compound	method	remark	result
K$_{0.5}$Ag$_{0.5}$SbO$_{3}$/PbHfO$_{3}$ heterojunction, coherently strained to (001)-oriented LaScO$_{3}$	an ML model of a dielectric-dependent hybrid with spin–orbit coupling	this method failed a lab check	barrier height for electrons going from K$_{0.5}$Ag$_{0.5}$SbO$_{3}$ to PbHfO$_{3}$ 2.63 eV
β-(Al$_{0.75}$In$_{0.25}$)$_{2}$O$_{3}$/β-(Al$_{0.25}$Ga$_{0.75}$)$_{2}$O$_{3}$ heterojunction, coherently strained to (010)-oriented β-Al$_{0.25}$In$_{0.25}$Ga$_{1.5}$O$_{3}$	an ML model of a dielectric-dependent hybrid with spin–orbit coupling	this method failed a lab check	barrier height for electrons going from β-Al$_{1.5}$In$_{0.5}$O$_{3}$ to β-Al$_{0.5}$Ga$_{1.5}$O$_{3}$ -0.37 eV
PbSn0.75Ti0.25O3/PbSnO3 on SrZrO3(001)	an ML model of a dielectric-dependent hybrid with spin–orbit coupling	this method failed a lab check	barrier height for electrons going from PbSn$_{0.75}$Ti$_{0.25}$O$_{3}$ to PbSnO$_{3}$ -0.33 eV
NaSbO$_{3}$/K$_{0.5}$Ag$_{0.5}$NbO$_{3}$ heterojunction, coherently strained to (001)-oriented BiScO$_{3}$	an ML model of a dielectric-dependent hybrid with spin–orbit coupling	this method failed a lab check	barrier height for electrons going from NaSbO$_{3}$ to K$_{0.5}$Ag$_{0.5}$NbO$_{3}$ 0.71 eV
Ba$_{0.5}$Sr$_{0.5}$TiO$_{3}$/BaHf$_{0.25}$Ti$_{0.75}$O$_{3}$ heterojunction, coherently strained to (001)-oriented Ba$_{0.5}$Ca$_{0.5}$Zr$_{0.25}$Hf$_{0.75}$O$_{3}$	an ML model of a dielectric-dependent hybrid with spin–orbit coupling	this method failed a lab check	barrier height for electrons going from Ba$_{0.5}$Sr$_{0.5}$TiO$_{3}$ to BaHf$_{0.25}$Ti$_{0.75}$O$_{3}$ -0.03 eV
Sr$_{0.5}$Pb$_{0.5}$TiO$_{3}$/PbTiO$_{3}$ heterojunction, coherently strained to (001)-oriented KTa$_{0.5}$Sb$_{0.5}$O$_{3}$	an ML model of a dielectric-dependent hybrid with spin–orbit coupling	this method failed a lab check	barrier height for electrons going from Sr$_{0.5}$Pb$_{0.5}$TiO$_{3}$ to PbTiO$_{3}$ -0.11 eV
β-Al$_{0.75}$In$_{0.25}$GaO$_{3}$/β-(Al$_{0.75}$Ga$_{0.25}$)$_{2}$O$_{3}$ heterojunction, coherently strained to (010)-oriented β-In$_{0.25}$Ga$_{1.75}$O$_{3}$	an ML model of a dielectric-dependent hybrid with spin–orbit coupling	this method failed a lab check	barrier height for electrons going from β-Al$_{0.75}$In$_{0.25}$GaO$_{3}$ to β-Al$_{1.5}$Ga$_{0.5}$O$_{3}$ 0.87 eV
β-(Al$_{0.75}$Ga$_{0.25}$)$_{2}$O$_{3}$/β-Al$_{1.25}$In$_{0.25}$Ga$_{0.5}$O$_{3}$ heterojunction, coherently strained to (010)-oriented β-Al$_{1.25}$Ga$_{0.75}$O$_{3}$	an ML model of a dielectric-dependent hybrid with spin–orbit coupling	this method failed a lab check	barrier height for electrons going from β-Al$_{1.5}$Ga$_{0.5}$O$_{3}$ to β-Al$_{1.25}$In$_{0.25}$Ga$_{0.5}$O$_{3}$ -0.87 eV
BiAlO3/LaScO3 on SrGeO3(001)	an ML model of a dielectric-dependent hybrid with spin–orbit coupling	this method failed a lab check	barrier height for electrons going from BiAlO$_{3}$ to LaScO$_{3}$ 2.56 eV
Sr$_{0.5}$Ca$_{0.5}$HfO$_{3}$/LaAl$_{0.25}$Sc$_{0.75}$O$_{3}$ heterojunction, coherently strained to (001)-oriented SrZrO$_{3}$	an ML model of a dielectric-dependent hybrid with spin–orbit coupling	this method failed a lab check	barrier height for electrons going from Sr$_{0.5}$Ca$_{0.5}$HfO$_{3}$ to LaAl$_{0.25}$Sc$_{0.75}$O$_{3}$ 0.25 eV
KNbO$_{3}$/KSbO$_{3}$ heterojunction, coherently strained to (001)-oriented K$_{0.5}$Ag$_{0.5}$TaO$_{3}$	an ML model of a dielectric-dependent hybrid with spin–orbit coupling	this method failed a lab check	barrier height for electrons going from KNbO$_{3}$ to KSbO$_{3}$ -1.82 eV
K0.5Na0.5TaO3/PbHf0.25Ti0.75O3 on K0.5Na0.5Ta0.5Nb0.5O3(001)	an ML model of a dielectric-dependent hybrid with spin–orbit coupling	this method failed a lab check	barrier height for electrons going from K$_{0.5}$Na$_{0.5}$TaO$_{3}$ to PbHf$_{0.25}$Ti$_{0.75}$O$_{3}$ -0.27 eV
Ba$_{0.5}$Sr$_{0.5}$HfO$_{3}$/BaZrO$_{3}$ heterojunction, coherently strained to (001)-oriented LaYO$_{3}$	an ML model of a dielectric-dependent hybrid with spin–orbit coupling	this method failed a lab check	barrier height for electrons going from Ba$_{0.5}$Sr$_{0.5}$HfO$_{3}$ to BaZrO$_{3}$ -0.64 eV
Ca$_{0.5}$Pb$_{0.5}$TiO$_{3}$/NaNbO$_{3}$ heterojunction, coherently strained to (001)-oriented CaHfO$_{3}$	an ML model of a dielectric-dependent hybrid with spin–orbit coupling	this method failed a lab check	barrier height for electrons going from Ca$_{0.5}$Pb$_{0.5}$TiO$_{3}$ to NaNbO$_{3}$ -0.31 eV
β-AlGaO$_{3}$/β-Al$_{0.75}$In$_{0.5}$Ga$_{0.75}$O$_{3}$ heterojunction, coherently strained to (010)-oriented β-Ga$_{2}$O$_{3}$	an ML model of a dielectric-dependent hybrid with spin–orbit coupling	this method failed a lab check	barrier height for electrons going from β-AlGaO$_{3}$ to β-Al$_{0.75}$In$_{0.5}$Ga$_{0.75}$O$_{3}$ -1.14 eV
PbHf$_{0.75}$Sn$_{0.25}$O$_{3}$/BaTiO$_{3}$ heterojunction, coherently strained to (001)-oriented CaZrO$_{3}$	an ML model of a dielectric-dependent hybrid with spin–orbit coupling	this method failed a lab check	barrier height for electrons going from PbHf$_{0.75}$Sn$_{0.25}$O$_{3}$ to BaTiO$_{3}$ -0.41 eV
β-Al$_{0.75}$In$_{0.25}$GaO$_{3}$/β-Al$_{0.75}$In$_{0.5}$Ga$_{0.75}$O$_{3}$ heterojunction, coherently strained to ($\bar{2}$01)-oriented β-Al$_{0.5}$Ga$_{1.5}$O$_{3}$	an ML model of a dielectric-dependent hybrid with spin–orbit coupling	this method failed a lab check	barrier height for electrons going from β-Al$_{0.75}$In$_{0.25}$GaO$_{3}$ to β-Al$_{0.75}$In$_{0.5}$Ga$_{0.75}$O$_{3}$ -0.35 eV
La0.5Y0.5LuO3/SrSnO3 on KTaO3(001)	an ML model of a dielectric-dependent hybrid with spin–orbit coupling	this method failed a lab check	barrier height for electrons going from La$_{0.5}$Y$_{0.5}$LuO$_{3}$ to SrSnO$_{3}$ -3.22 eV
Ba$_{0.5}$Sr$_{0.5}$TiO$_{3}$/NaSbO$_{3}$ heterojunction, coherently strained to (001)-oriented SrTiO$_{3}$	an ML model of a dielectric-dependent hybrid with spin–orbit coupling	this method failed a lab check	barrier height for electrons going from Ba$_{0.5}$Sr$_{0.5}$TiO$_{3}$ to NaSbO$_{3}$ -1.10 eV
AgNbO$_{3}$/LaGa$_{0.75}$In$_{0.25}$O$_{3}$ heterojunction, coherently strained to (001)-oriented KNbO$_{3}$	an ML model of a dielectric-dependent hybrid with spin–orbit coupling	this method failed a lab check	barrier height for electrons going from AgNbO$_{3}$ to LaGa$_{0.75}$In$_{0.25}$O$_{3}$ 2.37 eV
KTaO$_{3}$/SrHfO$_{3}$ heterojunction, coherently strained to (001)-oriented SrZr$_{0.25}$Hf$_{0.75}$O$_{3}$	an ML model of a dielectric-dependent hybrid with spin–orbit coupling	this method failed a lab check	barrier height for electrons going from KTaO$_{3}$ to SrHfO$_{3}$ 2.37 eV
β-Al$_{0.5}$In$_{0.25}$Ga$_{1.25}$O$_{3}$/β-(Al$_{0.75}$Ga$_{0.25}$)$_{2}$O$_{3}$ heterojunction, coherently strained to (010)-oriented β-Lu$_{2}$O$_{3}$	an ML model of a dielectric-dependent hybrid with spin–orbit coupling	this method failed a lab check	barrier height for electrons going from β-Al$_{0.5}$In$_{0.25}$Ga$_{1.25}$O$_{3}$ to β-Al$_{1.5}$Ga$_{0.5}$O$_{3}$ 1.18 eV
La0.5Bi0.5Al0.75Sc0.25O3/YSc0.25In0.75O3 on BaHf0.75Sn0.25O3(001)	an ML model of a dielectric-dependent hybrid with spin–orbit coupling	this method failed a lab check	barrier height for electrons going from La$_{0.5}$Bi$_{0.5}$Al$_{0.75}$Sc$_{0.25}$O$_{3}$ to YSc$_{0.25}$In$_{0.75}$O$_{3}$ 0.92 eV
NaNbO3/Sr0.5Pb0.5HfO3 on NaSbO3(001)	an ML model of a dielectric-dependent hybrid with spin–orbit coupling	this method failed a lab check	barrier height for electrons going from NaNbO$_{3}$ to Sr$_{0.5}$Pb$_{0.5}$HfO$_{3}$ 1.37 eV
KTaO$_{3}$/LaYO$_{3}$ heterojunction, coherently strained to (001)-oriented LaInO$_{3}$	an ML model of a dielectric-dependent hybrid with spin–orbit coupling	this method failed a lab check	barrier height for electrons going from KTaO$_{3}$ to LaYO$_{3}$ 3.16 eV
PbSnO$_{3}$/KTaO$_{3}$ heterojunction, coherently strained to (001)-oriented LaGa$_{0.75}$Sc$_{0.25}$O$_{3}$	an ML model of a dielectric-dependent hybrid with spin–orbit coupling	this method failed a lab check	barrier height for electrons going from PbSnO$_{3}$ to KTaO$_{3}$ -0.04 eV
β-Al$_{0.75}$In$_{0.5}$Ga$_{0.75}$O$_{3}$/β-(Al$_{0.375}$Ga$_{0.625}$)$_{2}$O$_{3}$ heterojunction, coherently strained to (001)-oriented β-AlGaO$_{3}$	an ML model of a dielectric-dependent hybrid with spin–orbit coupling	this method failed a lab check	barrier height for electrons going from β-Al$_{0.75}$In$_{0.5}$Ga$_{0.75}$O$_{3}$ to β-Al$_{0.75}$Ga$_{1.25}$O$_{3}$ 0.75 eV
KTaO$_{3}$/Sr$_{0.5}$Pb$_{0.5}$HfO$_{3}$ heterojunction, coherently strained to (001)-oriented SrTiO$_{3}$	an ML model of a dielectric-dependent hybrid with spin–orbit coupling	this method failed a lab check	barrier height for electrons going from KTaO$_{3}$ to Sr$_{0.5}$Pb$_{0.5}$HfO$_{3}$ 1.18 eV
β-Al$_{0.25}$In$_{0.5}$Ga$_{1.25}$O$_{3}$/β-(Al$_{0.625}$Ga$_{0.375}$)$_{2}$O$_{3}$ heterojunction, coherently strained to ($\bar{2}$01)-oriented β-Al$_{1.5}$Ga$_{0.5}$O$_{3}$	an ML model of a dielectric-dependent hybrid with spin–orbit coupling	this method failed a lab check	barrier height for electrons going from β-Al$_{0.25}$In$_{0.5}$Ga$_{1.25}$O$_{3}$ to β-Al$_{1.25}$Ga$_{0.75}$O$_{3}$ 1.35 eV
PbTiO$_{3}$/SrSn$_{0.75}$Ti$_{0.25}$O$_{3}$ heterojunction, coherently strained to (001)-oriented Ba$_{0.5}$Pb$_{0.5}$TiO$_{3}$	an ML model of a dielectric-dependent hybrid with spin–orbit coupling	this method failed a lab check	barrier height for electrons going from PbTiO$_{3}$ to SrSn$_{0.75}$Ti$_{0.25}$O$_{3}$ 1.37 eV
Ba0.5Ca0.5TiO3/K0.5Na0.5Nb0.5Sb0.5O3 on LaScO3(001)	an ML model of a dielectric-dependent hybrid with spin–orbit coupling	this method failed a lab check	barrier height for electrons going from Ba$_{0.5}$Ca$_{0.5}$TiO$_{3}$ to K$_{0.5}$Na$_{0.5}$Nb$_{0.5}$Sb$_{0.5}$O$_{3}$ 0.42 eV
LaAl$_{0.5}$Sc$_{0.5}$O$_{3}$/BaTiO$_{3}$ heterojunction, coherently strained to (001)-oriented Y$_{0.5}$Bi$_{0.5}$Al$_{0.5}$Lu$_{0.5}$O$_{3}$	an ML model of a dielectric-dependent hybrid with spin–orbit coupling	this method failed a lab check	barrier height for electrons going from LaAl$_{0.5}$Sc$_{0.5}$O$_{3}$ to BaTiO$_{3}$ -2.95 eV